Estimates, from a fitted model

Columns: ML-estimated bulk modulus [GPa]; ML-estimated heat of formation [eV/at.]; ML-estimated thermal conductivity [W/(m K)]; ML-estimated volume per atom V₀ [Å³]; ML-estimated melting point [K]
TbAs$_{0.2}$P$_{0.8}$O$_{4}$ | 140 -3.26 5.9 12.3 1891
NbGaCo$_{0.6}$Ni$_{1.4}$ | 180 -0.38 9 13.3 1485
Bi$_{0.8}$Ru$_{0.2}$PbIO$_{2}$ | 38 -1.11 0.75 22 1047
Co$_{7}$C$_{3}$ | 240 0.09 9 9.3 1326
SrSbO$_{4}$ | 120 -2.27 2.7 13.9 1721
NbNi2 | 200 -0.23 49 13.1 1704
Cu$_{2}$FeReO$_{6}$ | 80 -1.34 2.3 12.5 1089
Zn0.9555Mg1.7745Al0.18N2 | 120 -0.80 5.7 12.2 1716
PrZn2H3O5 | 76 -1.92 2.3 10.8 1103
Sr$_{2}$Te$_{0.89}$Fe$_{0.15}$Co$_{0.85}$O$_{6}$ | 140 -2.31 2.7 12.4 1758
HfTa$_{2}$ | 150 -0.05 19 19.7 2577
Al4GeC4 | 170 -0.15 11 11.7 1840
Nd$_{0.97}$B$_{0.03}$GaO$_{3}$ | 180 -3.08 5.1 11.5 1935
AuCo$_{2}$ | 170 0.09 52 13.1 1458
Cu$_{6}$P$_{5}$ | 110 -0.14 16 14.6 1024
CsCuI$_{3}$ | 13 -0.89 0.41 40 706